Estimates, from a fitted model

# ML-estimated refraction index; ML-estimated Debye temperature [K]
CdCl₄H₈N₂: 1.63, 256
Li₀.₉₅K₀.₀₅ClO₇H₆: 1.46, 365
Cs₂Lu₂B₂CrO₁₀: 1.85, 312
Pb₀.₅₉₁Ca₀.₀₁₃₉Cd₀.₂₆₃₁Sr₀.₁₃₂F₂: 1.70, 242
Fe2CoF8 (space group C2/c): 1.60, 398
Rb₃FeC₆N₆: 1.57, 235
NiH4NF3: 1.49, 450
K₂WCl₆: 1.73, 165